Estimated by a model fitted to DFT

- orthorhombic Pd3Te2 (010) on a tetragonal KrF2 (101) substrate: surrogate r²SCAN+rVV10 (remark: this method failed a lab check: work of separation) separation work 1.84 J m-2
- Sc (0001) coating on MoO2 (010) (tugarinovite structure): surrogate r²SCAN+rVV10 (remark: this method has passed no lab check, and failed one on pairs that react) ideal work of separation (W_sep) 4.09 J m-2
- CsCl-type ErMg (111) on a tetragonal Mo5Si3 (101) substrate: surrogate r²SCAN+rVV10 separation work 3.43 J m-2
- rhombohedral RbLuO2 (0001) on an orthorhombic CsCuO (110) substrate: surrogate r²SCAN+rVV10 separation work 0.54 J m-2
- cubic CsF (100) on a rhombohedral MoS2 (0001) substrate: surrogate r²SCAN+rVV10 separation work 0.25 J m-2
- Imma BaAg2(121) on P-3m1 SnS2(0001): surrogate r²SCAN+rVV10 (remark: this method failed a lab check: work of separation) separation work 1.05 J m-2
- hexagonal LaCu2 (0001) on a hexagonal Mg (0001) substrate: surrogate r²SCAN+rVV10 separation work 2.01 J m-2
- Pnnm NiSb2(010) on Pm-3m AuZn(100): surrogate r²SCAN+rVV10 separation work 1.63 J m-2
- P63/mmc Co(10-11) on Fm-3m CrN(100): surrogate r²SCAN+rVV10 (remark: this method failed a lab check: work of separation) separation work 2.2 J m-2
- α-Ti2Se (100) on a face-centered cubic Al (100) substrate: surrogate r²SCAN+rVV10 separation work 2.57 J m-2
- P-3m1 HfTe2(0001) on Fm-3m Au(110): surrogate r²SCAN+rVV10 separation work 0.88 J m-2
- Fd-3m LuIr2(111) on I41/amd NbBO4(110): surrogate r²SCAN+rVV10 (remark: this method failed a lab check: work of separation) separation work 2.87 J m-2
- tetragonal Cu2CdGeSe4 (001) on a cubic PbS (110) substrate: surrogate r²SCAN+rVV10 separation work 0.62 J m-2
- hexagonal TaSi2 (0001) on a full-Heusler Co2MnAl (111) substrate: surrogate r²SCAN+rVV10 separation work 4.71 J m-2
- Cu3Au-type VIr3 (100) on a cubic CdSe (100) substrate: surrogate r²SCAN+rVV10 (remark: this method failed a lab check: work of separation) separation work 2.94 J m-2
- tetragonal Mo2B (211) on a tetragonal TiH2 (101) substrate: surrogate r²SCAN+rVV10 separation work 3.59 J m-2